Surrogate-model predictions

1. beta-Si3N4 (P63/m), C on Si's site next to interstitial Na: ML-predicted HSE06 (remark: shallow levels aren't counted) (+1/0) donor level above the valence band 3.05 eV
2. SiO2 (P3221), C migration by the interstitial mechanism, α-quartz, charge -2: estimated HSE06 migration barrier 2.08 eV
3. HZO (HfZrO4) (Pc, monoclinic), Sc substitutional on Zr complexed with a Br substitutional on O, long-range-ordered alloy: ML-HSE06 E_bind (positive if bound) for neutral pair from neutral constituents 4.91 eV
4. cubic zinc sulphide, Nb substitutional on Zn complexed with a Mg substitutional on Zn: ML-estimated HSE06 (remark: shallow levels aren't counted) (+1/0) donor level above the valence band 2.54 eV
5. stannic oxide (SnO2) (P4_2/mnm, tetragonal), Mo hopping between interstitial positions, rutile, q=+4: estimated HSE06 migration barrier 1.41 eV
6. silicon (Si), interstitial Co complexed with interstitial Be: ML-estimated HSE06 (remark: shallow levels aren't counted) (+1/0) donor level above the valence band 1.1 eV
7. carbon (C) (Fd-3m, cubic), Ti at a substitutional site complexed with As at a substitutional site: ML-HSE06 E_bind (positive if bound) for As_{C}[0] + Ti_{C}[−1] → (As_{C}-Ti_{C})[−1] 2.04 eV
8. wurtzite GaN (P63mc), P on Ga's site next to a vacancy of N: surrogate HSE06 E_bind (positive if bound) for E_F = E_v + E_g/2 -0.9 eV
9. gallium(III) arsenide (GaAs), Cu substitutional on Ga complexed with a Ca substitutional on Ga: ML-predicted HSE06 (remark: shallow levels aren't counted) (−2/−3) triple acceptor level above the valence band 0.9 eV
10. ferroelectric orthorhombic hafnia, interstitial Li complexed with a La substitutional on Hf: ML-estimated HSE06 (remark: shallow levels aren't counted) (0/−2) transition level above the valence band 5.52 eV
11. cubic boron arsenide, Sn substitutional on B complexed with a Si substitutional on As: ML-estimated HSE06 E_bind (positive if bound) for neutral pair from neutral constituents 2.52 eV
12. aluminum arsenide (AlAs), interstitial Na complexed with interstitial H: surrogate HSE06 E_bind (positive if bound) for E_F = E_v + E_g/2 0.74 eV
13. sinoite (disilicon dinitride oxide), Si self-interstitial complexed with a Sn substitutional on Si: ML-predicted HSE06 (remark: shallow levels aren't counted) (−1/−2) double acceptor level above the valence band 5.35 eV
14. CuAu-I ordered InGaAs2, Sr substitutional on In complexed with a Se substitutional on As, long-range-ordered alloy: estimated HSE06 E_bind (positive if bound) for Se_{As}[+1] + Sr_{In}[−1] → (Se_{As}-Sr_{In})[0] 0.55 eV
15. cuprite (copper(I) oxide), O on the Cu site complexed with a Cd substitutional on Cu: ML-predicted HSE06 E_bind (positive if bound) for Cd_{Cu}[+1] + O_{Cu}[0] → (Cd_{Cu}-O_{Cu})[+1] 0.59 eV
16. germania (GeO2) (P3_121, trigonal), Co hopping between interstitial positions, α-quartz, q=0: estimated r²SCAN migration barrier 0.39 eV
17. monoclinic zirconium dioxide, Si substitutional on Zr complexed with a Ge substitutional on Zr: surrogate HSE06 E_bind (positive if bound) for Fermi level at the host's own trapped hole's level 0.43 eV
18. c-boron nitride, Zn substitutional on B complexed with a P substitutional on B: ML-estimated HSE06 (remark: shallow levels aren't counted) (+1/−1) transition level above the valence band 4.92 eV
19. α-aluminum oxide, interstitial Be complexed with a Ca substitutional on Al: ML-estimated HSE06 (remark: shallow levels aren't counted) (+2/+1) double donor level above the valence band 0.28 eV
20. TaC (Fm-3m), Re migration by the vacancy mechanism, rock-salt, on C's site, paired with a vacancy of C: ML-predicted r²SCAN migration barrier 4.1 eV
21. titania (TiO2) (P4_2/mnm, tetragonal), migration of the Ta_{Ti}–V_{Ti} pair, rutile, q=-3: ML-HSE06 migration barrier 2.45 eV
22. wurtzite beryllia, Ti substitutional on Be complexed with a Ba substitutional on Be: ML-HSE06 E_bind (positive if bound) for Ba_{Be}[0] + Ti_{Be}[+1] → (Ba_{Be}-Ti_{Be})[+1] 0.44 eV
23. aluminum nitride (AlN), Te substitutional on N complexed with a Hf substitutional on Al: surrogate HSE06 E_bind (positive if bound) for n-type limit, E_F = E_c 1.52 eV
24. zinc(II) oxide (ZnO), Sn substitutional on Zn complexed with a S substitutional on O: ML-HSE06 (remark: shallow levels aren't counted) (+2/+1) double donor level above the valence band 2.37 eV